Approximate values: calculated results with some random noise added.

The approximate HSE complex binding energy (> 0 is attractive) for neutral pair from neutral constituents for a Ge-for-Zr substitution next to a C-for-O substitution in monoclinic ZrO2 (P2_1/c, #14) is about 2.10 eV.
For a system consisting of Al4CO4(110) on top of La2O2S(0001), the approximate r2SCAN+rVV10 with HSE06 band edges conduction band step from La2O2S to Al4CO4 is 0.34 eV.
The short answer is that the approximate HSE06 with spin–orbit coupling E_seg relative to the bulk for B in a void of the film (site 2, with 1 Ti as neighbours) at a contact of amorphous Ti0.33(Si,Ge)0.67 on Si0.5Ge0.5, sample 4 is -0.41 eV.
For the band line-up shift (GaP minus Si) of Sn in place of Si at the interface of GaP on Si(001) (0.84×10¹⁴ per cm²), approximate r²SCAN yields about 0.01 eV.
The metastable (+4/+3) charge transition level below the CBM that approximate HSE assigns to N on O's site next to a vacancy of Al in rhombohedral LaAlO3 (R-3c) (remark: the host may rearrange around N_O–v_Al(+4)) is about 3.36 eV.
With the approximate r2SCAN with HSE06 band edges functional, the Schottky barrier to the valence band for the Ca5Si3/Si(111) metal-semiconductor junction, with interfacial Te (remark: this method failed its lab check) works out to 0.7 eV.
Next is Ga on Al's site next to Si on Al's site in alpha-Al2O3 (R-3c) (remark: some electrons of Ga_Al–Si_Al(-3) may be the host's own; some electrons of Ga_Al(-2) may be the host's own; some electrons of Si_Al(-3) may be the host's own), where approximate HSE puts the complex binding energy (> 0 is attractive) for Fermi level at the conduction band minimum at 0.12 eV.
The approximate r²SCAN data give the upper limit of the migration energy for three-dimensional diffusion for Mn migration by the interstitial mechanism in LiTaO3 (R3c, rhombohedral, charge +3, unpaired electrons: 4) as 2.45 eV.
Q: What is the approximate r2SCAN (VASP, relaxed) ΔSBH for electrons for substitutional S on Ge site 6 of plane 3, with 1 Ge and 3 Si nearest neighbors, in wide sample 1 of an amorphous Ti0.50(Si,Ge)0.50 contact to Si0.5Ge0.5? A: about -0.37 eV.
In the case of the Si/Ge0.53125Si0.46875 heterojunction, (001) orientation, at the in-plane lattice constant of Si, the valence band step from Si0.46875Ge0.53125 to Si from approximate HSE06 with spin–orbit coupling is about -0.38 eV.
Based on approximate HSE, the migration energy (Em) for three-dimensional transport for migration of the vanadium interstitial in bixbyite In2O3 (Ia-3, #206, net charge +5) is estimated at 1.87 eV.
If you need the impurity energy in bulk Si0.5Ge0.5 relative to bulk germanium for Be in place of Ge or Si at the interface of Si0.5Ge0.5 on Ge(001) (1.55×10¹⁴ per cm²) (remark: the alloy is an ordered stand-in), approximate HSE gives about 0.63 eV.
Modelling the GaAs/ZnSe heterojunction, (110) orientation, at the in-plane lattice constant of Ge with approximate HSE06 with spin–orbit coupling, one finds that the valence band step from ZnSe to GaAs is 0.89 eV.
For a C-for-N substitution next to an Al-for-Si substitution in beta-Si3N4, the (0/-1) charge transition level above the VBM expected from approximate PBE0 is about 2.18 eV.
The short answer is that the approximate HSE impurity energy in bulk Si0.75Ge0.25 relative to bulk silicon for Mg substituting for Ge or Si at the Si0.75Ge0.25/Si(001) heterointerface (1.69 × 10¹⁴ atoms per square centimeter) (remark: the alloy is an ordered stand-in) is about -0.40 eV.
